Q: What does ML-r2SCAN+rVV10 give for the (01-12) surface of NiIn2SnO6 (R3)?
A: The γ_surf is 1.60 J m⁻².

Q: What does ML-r2SCAN+rVV10 with HSE06 band edges give for R-3m KPrO2(0001) on Pmc21 InGaN2(010) [wurtzite (10-10)] (remark: 4f levels left out)?
A: The valence band offset (KPrO2 relative to InGaN2) is 1.03 eV.

Task: estimate the ML-r2SCAN+rVV10 result for Zn0.35Te0.49S0.16 glass (remark: a learned potential made the glass).
Answer: Young's modulus E 29.7 GPa

Task: estimate the ML-r2SCAN+rVV10 with HSE06 band edges result for a Mg(10-10)/triclinic HfZrO4(001) [baddeleyite (001)] Schottky contact (remark: this method failed a lab check).
Answer: electron Schottky barrier 0.71 eV

Q: What does ML-r2SCAN+U give for copper cobalt chromium oxide (CuCoCrO4) (P4122)?
A: The bulk modulus B_0 is 201 GPa.

Task: estimate the ML-DFT-r2SCAN result for a neutral Na vacancy in Na3Sr3Zn (Imm2) (Na-rich).
Answer: ΔE_f 0.41 eV

Q: What does an ML model of the study of adsorption in HSE06 (starting from r2SCAN+rVV10's structures) give for the (101) surface of Ta5AlSb2 (I4/mcm)?
A: The O adsorption energy (HSE06) is -2.55 eV.

Q: What does ML-HSE06+SOC give for the In0.3125Ga0.6875As0.375P0.625/ZnSe interface, strained to Zn0.5Mg0.5S (001) (remark: this method failed a lab check)?
A: The conduction band offset (ZnSe relative to In0.3125Ga0.6875As0.375P0.625) is 0.02 eV.

Q: What does ML-r2SCAN+rVV10 give for the NbZrTe2 bilayer (remark: this method failed a lab check)?
A: The work of adhesion is 0.464 J m⁻².

Task: estimate the ML-r2SCAN+rVV10 result for a neutral Ra-site vacancy in radium antimonide (Ra5Sb4) (Cmce) (radium-rich environment).
Answer: ΔE_f 3.10 eV

Q: What does ML-r2SCAN+rVV10 with HSE06 band edges give for the PbWO4(001)–Ag(111) interface?
A: The electron Schottky barrier is 1.20 eV.

Q: What does ML-DFT-r2SCAN give for gallium tantalum nitride (GaTa3N6) (C2)?
A: The ε(0) is 39.5.

Q: What does ML-DFT-r2SCAN give for amorphous SiO2/HfO2 with an oxide layer of 75% Sm and 25% Nb (remark: a learned potential made the glass; this method failed a lab check; the HfO2 is largely crystalline)?
A: The ΔV_th is -0.357 V.

Q: What does ML-HSE06+SOC give for InAs0.3125P0.6875/In0.25Al0.75As on GaAs(001) (remark: this method failed a lab check)?
A: The conduction band offset (In0.25Al0.75As relative to InAs0.3125P0.6875) is 0.53 eV.

Task: estimate the ML-DFT-r2SCAN result for amorphous SiO2/HfO2 with a mixed-oxide dipole layer (75% Ac, 25% B) (remark: a learned potential made the glass; this method failed a lab check; the HfO2 is largely crystalline).
Answer: ΔV_th -0.541 V

Q: What does ML-r2SCAN+U give for calcium lanthanum cobalt oxide (CaLa2CoO6) (P1)?
A: The predicted band gap is 1.46 eV.

Task: estimate the ML-r2SCAN+rVV10 result for HgIn(11-20) deposited on YIr2(111) (remark: this method failed a lab check).
Answer: interfacial work of separation 2.87 J m⁻²

Q: What does ML-DFT-r2SCAN give for AgHSeS4 (P21/c)?
A: The electron effective mass is 1.07 m₀.

Task: estimate the ML-DFT-r2SCAN result for a (11-1)-oriented surface of intermetallic Y4Zn3Ga (Pmm2).
Answer: γ_surf 1.15 J m⁻²

Task: estimate the ML model of the study of a defect (r2SCAN+rVV10, against HSE06's band edges) result for P substituting for Se in ordered CdSe0.25S0.75 (Pmn21) (remark: further charges may be stable).
Answer: ΔH_f of the defect at E_F = E_VBM + E_g/2 in its most favorable growth limit 1.07 eV

Task: estimate the ML-DFT-r2SCAN result for a (001)-oriented surface of intermetallic V2Ni8Mo6W5 (I4/mmm).
Answer: electron work function 4.57 eV

Task: estimate the ML-r2SCAN+rVV10 with HSE06 band edges result for Mg on Cu's site in CuZn2AlTe4 (I-42m) (in the growth that favours it most) (remark: further charges may be stable).
Answer: defect formation energy E^f for a mid-gap Fermi level 0.83 eV

Task: estimate the ML-r2SCAN+rVV10 result for a (112)-oriented surface of Hf2OS3 (Pnma).
Answer: VBM depth below vacuum 6.46 eV

Task: estimate the ML-DD-RSH-CAM result for Li substituting for Mg in ordered MgTe0.5Se0.5 (P3m1) (remark: further charges may be stable).
Answer: trap level E_t − E_v (0/−) 0.69 eV

Q: What does ML-r2SCAN+U give for AgVH3BP2O10 (C2/c)?
A: The bulk modulus B_0 is 74 GPa.

Task: estimate the ML-r2SCAN+rVV10 result for rubidium sodium iridium chloride (RbNaIrCl6) (R-3c).
Answer: electron effective mass 12.3 m₀

Task: estimate the ML-DD-r2SCANH with spin-orbit coupling result for KZnGaTe3 (C2221).
Answer: predicted band gap 2.06 eV

Q: What does ML-DFT-HSE06 give for thallium gallium telluride (TlGa13Te20) (R3)?
A: The electronic dielectric constant is 8.9.

Task: estimate the ML model of a dielectric-dependent hybrid+SOC result for β-Al0.75In0.5Ga0.75O3/β-Al0.75In0.25GaO3 on β-Ga2O3(−201) (remark: this method failed a lab check).
Answer: valence band offset (β-Al0.75In0.5Ga0.75O3 relative to β-Al0.75In0.25GaO3) 0.25 eV

Task: estimate the ML-r2SCAN with HSE06 band edges result for Y5Sn3 on InAlAs2(001) (remark: this method failed a lab check).
Answer: electron Schottky barrier 0.26 eV

Q: What does ML-DFT-r2SCAN give for BaBiO(PO4) (P-1)?
A: The effective mass of a hole (m*_h) is 2.59 m₀.

Task: estimate the ML-DFT-HSE06 result for PSeS3 (P21/c).
Answer: predicted band gap 2.52 eV